Surrogate-model predictions for possibly hypothetical materials (not calculations).

At the ML-DFT (r2SCAN) level, Sr3N5O4 in I4/m shows an atomisation energy per atom of 4.9 eV atom⁻¹. According to ML-r2SCAN+rVV10, Y4SiBi3 in I-42d has an atomisation energy per atom of 4.7 eV atom⁻¹. According to ML-DFT (r2SCAN), Sc3GaC in Pm-3m has an atomisation energy per atom of 5.3 eV atom⁻¹. According to ML-DFT (r2SCAN), tetragonal LaPtTc3 in #119 has an atomisation energy per atom of 6.0 eV atom⁻¹.